Estimated by a model fitted to DFT

Formula	Functional	Remark	Work of separation [J/m²]
I4/mmm indium(001) covered by I4/mcm Mo₅Ge₃(100)	estimated r2SCAN+rVV10	-	1.82
P4/mmm NbRu(111) on Pmmm KAuO2(010)	estimated r2SCAN+rVV10	this method failed a lab check: work of separation	1.27
Im-3m Fe(100) on P4/mbm Ta3B2(100)	estimated r2SCAN+rVV10	-	4.79
P6₃/mmc strontium(0001) covered by P6₄22 tantalum disilicide (0001)	estimated r2SCAN+rVV10	-	1.97
Pm-3m NdCd(100) on I41/amd YSi2(103)	estimated r2SCAN+rVV10	-	2.26
F-43m gallium arsenide (110) covered by Pm-3m SrMg(100)	estimated r2SCAN+rVV10	this method failed a lab check: work of separation	1.42
P6₃/mmc terbium(10-10) covered by Fd-3m LaRu₂(100)	estimated r2SCAN+rVV10	-	3.62
Pnma Cr3C2(001) on R-3m Sr3P2O8(01-12)	estimated r2SCAN+rVV10	this method failed a lab check: work of separation	1.28